crystal  symmetry  method  remark  predicted Eg [eV]
K3NaMo2O8  P-3m1  ML-G0W0 with spin-orbit coupling  -  7.46
PuNi₃Te₅  P3m1, trigonal  ML-HSE06  -  0.00
Zn3In2Ag2HgS8  I-42m  ML-GW (G0W0 from r2SCAN)  -  1.84
Ti3N4  I-43d  ML-HSE06  -  0.97
Sn₃SiO₈  P-4, tetragonal  ML-evGW0  -  5.11
Na₂ScTi₇O₁₃  P4/nmm, tetragonal  ML-HSE06  -  0.34
TaRu3H  Pm-3m  ML-HSE06  -  0.00
Nd3SbO7  Cmcm  ML-HSE06  4f levels left out  4.61
RuAlMn  C2, monoclinic  ML-HSE06  -  0.00
K2MoF6  P42/mnm  ML-HSE06  -  2.25
Sc₁₂Ti₇Ga₂S₃N₁₅  P4mm, tetragonal  ML-HSE06  -  0.00
Y₅GeBi₆B₉S₁₀  P1, triclinic  ML-HSE06  -  0.46
NiAl₃O₆  R3, rhombohedral  ML-HSE06  -  2.34
MnTi₄GeO₁₂  Cmmm, orthorhombic  ML-HSE06  -  2.47
Cd₂HfSiN₄  Pc, monoclinic  ML-HSE06  -  2.76
Pb₃HgBr₈  R-3m, rhombohedral  ML-HSE06  -  2.64
Sb8Te3S9  P-1  ML-HSE06+D3  -  1.18
Fr₂TlGdF₆  Fm-3m, cubic  ML-HSE06  -  5.83
B1 beryllium sulfide  -  ML-evGW0  -  3.02
rubidium indium diselenide  R-3m, rhombohedral  ML-HSE06  -  2.01
CsTiBr₃  P-1, triclinic  ML-HSE06  -  2.57
Co(CO₃)F  P2/c, monoclinic  ML-HSE06  -  2.75
CaMg30ZnO32  P4/mmm  ML-HSE06  -  6.18
Ca₃MgHf₈F₄₀  Cm, monoclinic  ML-PBE0  -  9.76
V₂WO₈  C2/m, monoclinic  ML-HSE06  -  2.28
Ca₂NiHfO₆  P2₁/c, monoclinic  ML-HSE06  -  2.63
MgCoRh₂  P4/mmm, tetragonal  ML-HSE06  -  0.00
Ba₇MgNb₃₂O₈₈  P312, trigonal  ML-HSE06  -  4.19
gallium monoxide  R3m, rhombohedral  an ML model of an optimally tuned hybrid with spin-orbit coupling  -  3.22
TlNp₂F₈  P2₁/c, monoclinic  ML-HSE06  -  0.08
Ba4Li2TiTl2O8  C2/c  ML-HSE06  -  3.34
Ca₂Ni₂Ag₂P₃  P-6m2, hexagonal  ML-HSE06  -  0.00